## a-SiO2/(Tb,V)Ox/a-HfO2 (Tb:V = 50:50 in the interlayer)
ML-DFT (r2SCAN) results
remark: a learned potential made the glass; this method failed a lab check; the HfO2 is largely crystalline
Vt shift: -0.23 V

## a-SiO2/(Dy,Lu)Ox/a-HfO2 (Dy:Lu = 50:50 in the interlayer)
ML-DFT (r2SCAN) results
remark: a learned potential made the glass; this method failed a lab check; the HfO2 is largely crystalline
Vt shift: -0.31 V

## a-SiO2/(Ce,Eu)Ox/a-HfO2 (Ce:Eu = 75:25 in the interlayer)
ML-DFT (r2SCAN) results
remark: a learned potential made the glass; this method failed a lab check; the HfO2 is largely crystalline
Vt shift: -0.47 V

## a-SiO2/(Al,La)Ox/a-HfO2 (Al:La = 50:50 in the interlayer)
ML-DFT (r2SCAN) results
remark: a learned potential made the glass; this method failed a lab check; the HfO2 is largely crystalline
Vt shift: -0.35 V

## a-SiO2/(P,Y)Ox/a-HfO2 (P:Y = 50:50 in the interlayer)
ML-DFT (r2SCAN) results
remark: a learned potential made the glass; this method failed a lab check; the HfO2 is largely crystalline
Vt shift: -0.33 V

## a-SiO2/a-HfO2 interface with ThO_x interlayer (Th dose 10.9×10¹⁴ cm⁻²)
ML-DFT (r2SCAN) results
remark: a learned potential made the glass; this method failed a lab check; the HfO2 is largely crystalline
Vt shift: -0.41 V

## a-SiO2/(Pa,Ti)Ox/a-HfO2 (Pa:Ti = 75:25 in the interlayer)
ML-DFT (r2SCAN) results
remark: a learned potential made the glass; this method failed a lab check; the HfO2 is largely crystalline
Vt shift: -0.18 V

## amorphous SiO2/HfO2 with an oxide layer of 75% Zr and 25% Y
ML-DFT (r2SCAN) results
remark: a learned potential made the glass; this method failed a lab check; the HfO2 is largely crystalline
Vt shift: -0.15 V

## amorphous SiO2/HfO2 with an oxide layer of 50% La and 50% Zr, at 3.6×10¹⁴ cations/cm²
ML-DFT (r2SCAN) results
remark: a learned potential made the glass; this method failed a lab check; the HfO2 is largely crystalline
Vt shift: -0.40 V

## amorphous SiO2/HfO2 with an oxide layer of 75% U and 25% Pa
ML-DFT (r2SCAN) results
remark: a learned potential made the glass; this method failed a lab check; the HfO2 is largely crystalline
Vt shift: -0.24 V

## a-SiO2/(Tc,Sr)Ox/a-HfO2 (Tc:Sr = 75:25 in the interlayer)
ML-DFT (r2SCAN) results
remark: a learned potential made the glass; this method failed a lab check; the HfO2 is largely crystalline
Vt shift: -0.53 V

## amorphous SiO2/HfO2 with an oxide layer of 75% Lu and 25% Ti
ML-DFT (r2SCAN) results
remark: a learned potential made the glass; this method failed a lab check; the HfO2 is largely crystalline
Vt shift: -0.15 V

## a-SiO2/(Al,Na)Ox/a-HfO2 (Al:Na = 50:50 in the interlayer)
ML-DFT (r2SCAN) results
remark: a learned potential made the glass; this method failed a lab check; the HfO2 is largely crystalline
Vt shift: -0.85 V

## amorphous SiO2/HfO2 with an oxide layer of 75% Y and 25% Eu
ML-DFT (r2SCAN) results
remark: a learned potential made the glass; this method failed a lab check; the HfO2 is largely crystalline
Vt shift: -0.41 V

## amorphous SiO2/HfO2 interface modified by a layer of gadolinium oxide
ML-DFT (r2SCAN) results
remark: a learned potential made the glass; this method failed a lab check; the HfO2 is largely crystalline
Vt shift: -0.45 V

## a-SiO2/(Rb,Hg)Ox/a-HfO2 (Rb:Hg = 75:25 in the interlayer)
ML-DFT (r2SCAN) results
remark: a learned potential made the glass; this method failed a lab check; the HfO2 is largely crystalline
Vt shift: -1.89 V

## a-SiO2/(Pa,Sn)Ox/a-HfO2 (Pa:Sn = 75:25 in the interlayer)
ML-DFT (r2SCAN) results
remark: a learned potential made the glass; this method failed a lab check; the HfO2 is largely crystalline
Vt shift: -0.23 V

## amorphous SiO2/HfO2 interface with 10.9×10¹⁴ cations per cm² (50% Al, 50% Ti) added as an oxide layer
ML-DFT (r2SCAN) results
remark: a learned potential made the glass; this method failed a lab check; the HfO2 is largely crystalline
Vt shift: 0.08 V

## a-SiO2/(Po,Sc)Ox/a-HfO2 (Po:Sc = 75:25 in the interlayer)
ML-DFT (r2SCAN) results
remark: a learned potential made the glass; this method failed a lab check; the HfO2 is largely crystalline
Vt shift: -0.78 V

## amorphous SiO2/HfO2 interface modified by a layer of germanium oxide
ML-DFT (r2SCAN) results
remark: a learned potential made the glass; this method failed a lab check; the HfO2 is largely crystalline
Vt shift: -0.06 V

## amorphous SiO2/HfO2 interface with 10.9×10¹⁴ cations per cm² (50% In, 50% Ce) added as an oxide layer
ML-DFT (r2SCAN) results
remark: a learned potential made the glass; this method failed a lab check; the HfO2 is largely crystalline
Vt shift: -0.34 V

## a-SiO2/(Be,Pr)Ox/a-HfO2 (Be:Pr = 75:25 in the interlayer)
ML-DFT (r2SCAN) results
remark: a learned potential made the glass; this method failed a lab check; the HfO2 is largely crystalline
Vt shift: -0.15 V

## a-SiO2/(Ca,Pr)Ox/a-HfO2 (Ca:Pr = 50:50 in the interlayer)
ML-DFT (r2SCAN) results
remark: a learned potential made the glass; this method failed a lab check; the HfO2 is largely crystalline
Vt shift: -0.78 V

## amorphous SiO2/HfO2 with an oxide layer of 75% Tc and 25% Ba
ML-DFT (r2SCAN) results
remark: a learned potential made the glass; this method failed a lab check; the HfO2 is largely crystalline
Vt shift: -0.65 V

## a-SiO2/(Na,Sc)Ox/a-HfO2 (Na:Sc = 75:25 in the interlayer)
ML-DFT (r2SCAN) results
remark: a learned potential made the glass; this method failed a lab check; the HfO2 is largely crystalline
Vt shift: -1.31 V

## a-SiO2/(K,V)Ox/a-HfO2 (K:V = 50:50 in the interlayer)
ML-DFT (r2SCAN) results
remark: a learned potential made the glass; this method failed a lab check; the HfO2 is largely crystalline
Vt shift: -1.22 V

## a-SiO2/(Sn,La)Ox/a-HfO2 (Sn:La = 75:25 in the interlayer)
ML-DFT (r2SCAN) results
remark: a learned potential made the glass; this method failed a lab check; the HfO2 is largely crystalline
Vt shift: -0.20 V

## a-SiO2/(Ga,V)Ox/a-HfO2 (Ga:V = 50:50 in the interlayer)
ML-DFT (r2SCAN) results
remark: a learned potential made the glass; this method failed a lab check; the HfO2 is largely crystalline
Vt shift: -0.02 V

## a-SiO2/(Nb,Pm)Ox/a-HfO2 (Nb:Pm = 75:25 in the interlayer)
ML-DFT (r2SCAN) results
remark: a learned potential made the glass; this method failed a lab check; the HfO2 is largely crystalline
Vt shift: -0.23 V

## a-SiO2/(Yb,Gd)Ox/a-HfO2 (Yb:Gd = 75:25 in the interlayer)
ML-DFT (r2SCAN) results
remark: a learned potential made the glass; this method failed a lab check; the HfO2 is largely crystalline
Vt shift: -0.33 V

## a-SiO2/(Ti,Th)Ox/a-HfO2 (Ti:Th = 75:25 in the interlayer)
ML-DFT (r2SCAN) results
remark: a learned potential made the glass; this method failed a lab check; the HfO2 is largely crystalline
Vt shift: -0.14 V

## amorphous SiO2/HfO2 interface modified by a layer of thulium oxide
ML-DFT (r2SCAN) results
remark: a learned potential made the glass; this method failed a lab check; the HfO2 is largely crystalline
Vt shift: -0.24 V